Values estimated by a neural network for materials that may not exist (not simulated directly).

RhHf3C (Cmcm) / ML-r2SCAN meta-GGA / interband ε2 (0.75 eV): 42.9